These calculated values have been blurred a little, so none is exact.

For F on O's site next to a vacancy of Sr in tetragonal SrTiO3 (I4/mcm) (remark: sensitive to the host's soft mode; the perfect host can distort, which the reference lacks; the host may rearrange around F_O–v_Sr(+2); a lower state of F_O–v_Sr(+2) may be missing), the metastable double donor level (+2/+1) above Ev expected from approximate r2SCAN meta-GGA is about 0.13 eV.
[approximate r2SCAN meta-GGA] The metastable donor level (+1/0) above Ev for Hf on Ge's site next to interstitial H in α-quartz GeO2 (P3121) is about 4.51 eV.
The metastable double donor level (+2/+1) above Ev for the vacancy-fluorine pair (v_Sr–F_O) in tetragonal SrTiO3 (I4/mcm) (remark: sensitive to the host's soft mode; the perfect host can distort, which the reference lacks; the host may rearrange around F_O–v_Sr(+2); a lower state of F_O–v_Sr(+2) may be missing), according to approximate HSE06 hybrid DFT, is about 0.84 eV.
Within the approximate HSE06 hybrid DFT approximation, the metastable donor level (+1/0) above Ev for the zirconium-carbon pair (Zr_Ga–C_O) in monoclinic Ga2O3 takes the value about 3.65 eV.
Question: For fluorine at the tellurium position in CdTe, what is the metastable acceptor level (0/−1) above Ev in approximate r2SCAN meta-GGA? Answer: 0.3 eV.
